Estimates, from a fitted model

# ML-estimated band gap energy [electron volts]; ML-estimated heat of formation [eV per atom]
Cs2AgBiI0.19Br5.81: 2.17 -1.2
InP2Na5O7: 4.63 -2.3
ScAgTe2: 0.79 -0.9
Bi6IrO12 (No. 148): 0.90 -1.1
Sr5Te4Se: 3.47 -2.0
yttrium oxyhydroxide: 5.80 -2.9
Ge0.2Sn0.8Se: 0.90 -0.41
Al0.89Y0.11N: 4.99 -1.6
Li2SrGe0.4Si0.6S4: 3.92 -1.5
LiGa0.8Al0.2Se2: 3.28 -1.1
Sb2Se2.57S0.43 (No. 62): 1.18 -0.25
ErLaGeO5: 5.24 -3.3
S0.97Se0.03: 2.61 -0.02
Sc0.05B0.95I3: 2.97 -0.18
Cs2ZnSi3S8: 4.23 -1.2
LiIn2KSe4: 2.48 -1.0
Er0.04Ho1.96CdS4: 2.51 -1.9
Y2Ag4Te4Se: 0.90 -0.8
Li2Se7Tl4: 1.10 -0.50
Ag3Cr0.65In0.35S3: 1.08 -0.39
BaMgS2: 3.83 -2.1
BiMn0.8Mg0.2O3: 1.38 -1.7
Na10Cd4Ge4S17: 2.91 -1.0
Sm2SiSeO4: 3.24 -3.3
GdBr1.8F1.2: 5.26 -3.1
Cd2SnSiSb4: 0.46 -0.04
Tl0.99Rb0.01Cl: 3.36 -1.1
Y2AlClO4: 6.21 -3.6
NbH6C2SeBr5: 1.91 -0.49
CuGdMgTe3: 1.18 -1.0
CoH8Br2O4: 3.72 -1.0
LiAg3TiSe4: 1.71 -0.69